Surrogate-model predictions

monoclinic hafnium(IV) oxide, Cu$_{\mathrm{Hf}}$-F$_{\mathrm{i}}$
functional: surrogate HSE06
association energy (Cu$_{\mathrm{Hf}}^{-}$ + F$_{\mathrm{i}}^{0}$ ⇌ (Cu$_{\mathrm{Hf}}$-F$_{\mathrm{i}}$)$^{-}$, positive means attraction): 1.36 eV